Values estimated by a neural network for real and hypothetical materials:

crystal, symmetry, functional, predicted band-gap deformation potential dE_g/d ln V [eV]
B₆H₁₈S₂Sr₃Te, #160, ML-DFT-r2SCAN, -1.1
Al₂Cd₂S₅, #164, ML-r²SCAN+rVV10, -2.0
AlBaO₄Y, #14, ML-DFT-r2SCAN, -5.1
CaInO₆SrW, #44, ML-r²SCAN+U, 0.9
Ba(ClO4)2, Fddd, ML-r²SCAN+rVV10, -3.2
B₉Ba₃O₁₈Sc, #176, ML-DFT-r2SCAN, -1.7
BiO₆PtY₂, #146, ML-DFT-r2SCAN, 0.0
CaI₂, #164, ML-r²SCAN+rVV10, 3.7
CdNi6Hg2F18, P23, ML-DFT-r2SCAN, -1.0
Ni₂O₄Si, #186, ML-r²SCAN+U, -1.1
MgO₄Sc₂, #227, ML-r²SCAN+U, -1.2
Ga₂GeO₇Sr₂, #4, ML-DFT-r2SCAN, -3.0
Mg2Ni3O8, C2/m, ML-r²SCAN+U, -1.1
BaGe₂HfO₇, #5, ML-DFT-r2SCAN, -5.2
C3H9F3MnN2O2, Pca21, ML-r²SCAN+U+rVV10, 1.9
BaNi(SeO4)2, R-3, ML-r²SCAN+U, -0.2
C4H14N2O6P2Zn2, P21/c, ML-r²SCAN+rVV10, -2.4
BaMnO₃Pt, #12, ML-DFT-r2SCAN, 0.3
AlB₂O₆Y, #19, ML-r²SCAN+U, -4.3
PbIn2Te4, Cccm, ML-r²SCAN+rVV10, 2.0
AgBaPS₄, #82, ML-r²SCAN+rVV10, 1.7
C₁₄H₂₄V₂F₄O₄S₄, #2, ML-r²SCAN+rVV10, 0.2
Mg₂NbO₆V, #146, ML-r²SCAN+U, 1.6
InRhTi, #216, ML-DFT-r2SCAN, -0.2